ML estimates for real and hypothetical materials (not calculations).

[ML-r2SCAN] Hf5 N6 Re2 Th1 (I4/mmm): electron-phonon resistivity at 300 K = 24.2 μΩ cm
[ML-r2SCAN] Ge2 Rh2 Sc1 (I4/mmm): electron-phonon resistivity at 300 K = 30.2 μΩ cm
[ML-PBEsol with spin–orbit coupling] Ir2 Rh1 (P-3m1): electron-phonon resistivity at 300 K = 6.8 μΩ cm
[ML-r2SCAN] Bi2 Li1 Y1 (P4/nmm): electron-phonon resistivity at 300 K = 29.2 μΩ cm
[ML-r2SCAN] Ag6 Ca1 Sr1 (Pmn21): electron-phonon resistivity at 300 K = 11.2 μΩ cm
[ML-PBEsol] P4 Zr7 (C2/m): electron-phonon resistivity at 300 K = 110 μΩ cm
[ML-r2SCAN] In3 N7 Pa3 Zr3 (R-3): electron-phonon resistivity at 300 K = 53 μΩ cm
[ML-r2SCAN] Bi3 Pb1 Te6 (R-3m): electron-phonon resistivity at 300 K = 146 μΩ cm